Surrogate-model predictions

Crystal & Functional & Work of separation [J/m²] \\
\hline
R3m MoS$_2$(0001) on P$\bar{3}$m1 CaMg$_2$Bi$_2$(0001) & ML-r²SCAN+rVV10 & 0.4 \\